Formula	Space group	Method	Static dielectric constant
Ni3O15Pd2Ti5	R-3	ML-DFT (r2SCAN)	28.1
Al4CuMgO8	I41/amd	ML-r2SCAN and HSE06	10.7
Mo4Na15O48Tb3W8	C2/c	ML-r2SCAN+U and HSE06	8.2
Y2CaTe4	R-3m	ML-r2SCANh	13.0
La2S2Se	P-3m1	ML-r2SCAN and r2SCAN+rVV10	16.1
CaCd6Si7O21	Imm2	ML-DFT (r2SCAN)	8.4
Ca7Mg4Na7SSb7Te24	P212121	ML-DFT (r2SCAN)	27.2
Be4Mg3N10Si4	C2	ML-DFT (r2SCAN)	9.3
Cl2Cs2F4Ti	C2/m	ML-r2SCAN and r2SCAN+rVV10	6.55
LiTaF6	R-3	ML-DFT (r2SCAN)	6.03
Al2Cu2Mg2O21Zr7	Pc	ML-r2SCANh	19.7
Ni3Sb4Th3	I-43d	ML-DFT (r2SCAN)	34.0